Within ML-HSE06, C₁₀H₁₂Cl₂N₂ (space group P1̄) is found to have an estimated VBM–CBM gap of 3.89 eV.

BiZn₆IO₈F₈ (space group P2/m) was studied in ML-DD-r²SCANH with spin-orbit coupling, where its estimated VBM–CBM gap equals 3.61 eV.

Within ML-GW (G0W0 from HSE06), PrAl₃C₃ (space group P6̄m2) (remark: 4f levels left out) is found to have an estimated VBM–CBM gap of 0.63 eV.

Rb₂CaBi₂ (space group R3̄m) was studied in ML-HSE06+D3, where its estimated VBM–CBM gap equals 0.29 eV.